According to ML-r²SCAN+rVV10, Fm-3m TiN(100) on Fm-3m Cu(100), fit 2 (remark: this method failed a lab check) has a W_sep of 1.8 J/m². According to ML-r²SCAN+rVV10, the monoclinic NbSb2(20-1)/cubic Na2Se(111) interface (remark: this method failed a lab check) has a W_sep of 0.3 J/m². According to ML-r²SCAN+rVV10, the tetragonal NbAs(001)/orthorhombic Zn2SnO4(010) [spinel (110)] interface, coincidence cell 2 (remark: this method failed a lab check) has a W_sep of 3.8 J/m². According to ML-r²SCAN+rVV10, the orthorhombic IrGe(011)/tetragonal B(110) interface (remark: this method failed a lab check) has a W_sep of 3.0 J/m². According to ML-r²SCAN+rVV10, Fm-3m Pt(100) on P-4m2 CdZnTe2(112) [zincblende (110)] (remark: this method failed a lab check) has a W_sep of 2.2 J/m². At the ML-r²SCAN+rVV10 level, Fd-3m CoAl2O4(110) on P63/mmc WSe2(0001) (remark: this method failed a lab check) shows a W_sep of 0.3 J/m². At the ML-r²SCAN+rVV10 level, the tetragonal TiAl3(001)/cubic Si(100) interface, coincidence cell 2 (remark: this method failed a lab check) shows a W_sep of 2.9 J/m². According to ML-r²SCAN+rVV10, the rhombohedral MgPSe3(0001)/skutterudite IrAs3(110) interface (remark: this method failed a lab check) has a W_sep of 0.5 J/m².